Surrogate-model predictions

[ML-r²SCAN+rVV10] NiSb(10-11) [P6_3/mmc]/Al(110) [Fm-3m] interface: work of separation (WoS) = 2.56 J/m²
[ML-r²SCAN+rVV10] FeNi3(100) [Pm-3m]/NbSi2(10-11) [P6_222] interface: work of separation (WoS) = 4.85 J/m²
[ML-r²SCAN+rVV10] ScGe(010) [Cmcm]/Ca3BN3(110) [P4/mmm] interface (remark: this method failed a lab check: work of separation): work of separation (WoS) = 1.21 J/m²
[ML-r²SCAN+rVV10] CoAl(110) [Pm-3m]/SrUO4(01-12) [R-3m] interface (remark: this method failed a lab check: work of separation): work of separation (WoS) = 1.45 J/m²
[ML-r²SCAN+rVV10] Ga7Te10(01-12) [R32]/ZrO2(100) [P4_2/nmc] interface: work of separation (WoS) = 0.7 J/m²
[ML-r²SCAN+rVV10] CoSi2(111) [Fm-3m]/Na3OCl(100) [Pm-3m] interface (remark: this method failed a lab check: work of separation): work of separation (WoS) = 1.62 J/m²
[ML-r²SCAN+rVV10] Ni3P(100) [I-4]/Cr(100) [Im-3m] interface: work of separation (WoS) = 3.83 J/m²
[ML-r²SCAN+rVV10] Ta2Ni(211) [I4/mcm]/Si(100) [Fd-3m] interface (remark: this method failed a lab check: work of separation): work of separation (WoS) = 4 J/m²